Cu₂Tl₂NpI₂Br₁₃ (space group P-1, #2)
functional: ML-r2SCAN+rVV10
hole mass: 4.1 m_e

Ce₂YGeN₅ (space group I4/mcm, #140)
functional: ML-r2SCAN
hole mass: 0.92 m_e

KRb3Cu4Cl12 (space group I-42m)
functional: ML-r2SCAN+rVV10
hole mass: 1.99 m_e

Re₈H₁₂C₁₆SeN₂ (space group P-1, #2)
functional: ML-r2SCAN+rVV10
hole mass: 4.9 m_e